Estimates from a network trained on simulations for materials that may not exist (not simulated directly).

1. Mo2Pd3Pt2 intermetallic (space group C2/m, #12): ML-DFT (r2SCAN) interband contribution to ε2 at 1.25 eV 55
2. C24H20N6O2 (space group P-1, #2): ML-r²SCAN+rVV10 and r²SCAN valence-band Fröhlich constant 3
3. indium tin oxide In4Sn3O12 (space group P1, #1): ML-DFT (r2SCAN) magnitude of the hydrostatic piezoelectric coefficient dh 2.1 pC/N
4. Li4CuMoO6 (space group C2): ML-r²SCAN shifted to the HSE06 gap refractive index in the long-wavelength limit 2.1
5. ErSi (space group Pnma): ML-DFT (r2SCAN) optical dielectric constant (imaginary part, 633 nm) 13
6. Nd8ReSn8Ir7 intermetallic (space group P42/mmc, #131): ML-DFT (r2SCAN) σ_abs/V for a small spherical nanoparticle in water at λ = 400–700 nm 14 μm²/μm³
7. amorphous Si39Ca32Mo29 oxide: ML-r²SCAN+rVV10 (remark: a learned potential made the glass) average coordination number of the cations 5.1
8. potassium thallium rhenium fluoride KTlReF6 (space group P-31c, #163): ML-DFT (r2SCAN) electron effective mass mn* (density of states) 6 m0